formula & symmetry & system & theory & remark & result \\
\hline
Y2O3–TeO2 glass (80.2 mol% Y2O3, 19.8 mol% TeO2) & - & - & ML-r²SCAN+rVV10 & a learned potential made the glass & energy of formation -3.52 eV atom⁻¹ \\
In0.0625Al0.375Ga0.5625Sb/AlAs0.25Sb0.75 on In0.375Al0.625Sb(110) & - & - & ML-HSE06 with spin–orbit coupling & this method failed a lab check & valence band lineup (In0.0625Al0.375Ga0.5625Sb measured from AlAs0.25Sb0.75) 0.31 eV \\
K2Cu(AsO4)2 & P-1 & - & ML-r²SCAN+U & - & predicted energy band gap 1.76 eV \\
U4Ru7C4O2 & Pc & - & ML-r2SCAN & - & E_form -0.72 eV atom⁻¹ \\
FrCs2Na3F18 (francium cesium sodium fluoride) & R-3m & - & ML-r²SCAN+U & - & CBM effective mass 10.6 m_e \\
Na(110) on Ta2O5(110) (B-type pentoxide structure) & - & - & ML-r²SCAN+rVV10 & this method failed a lab check & interfacial cleavage energy 1.17 J/m2 \\
junction between β-Al0.25In0.25Ga1.5O3 and β-AlGaO3, pseudomorphic on β-Al0.75Ga1.25O3(010) & - & - & an ML model of a dielectric-dependent hybrid with spin–orbit coupling & this method failed a lab check & valence band lineup (β-Al0.25In0.25Ga1.5O3 measured from β-AlGaO3) 0.06 eV \\
LiAgS (lithium silver sulfide) & P4/nmm & (101) surface plane & ML-PBEsol & - & ionization potential 4.53 eV \\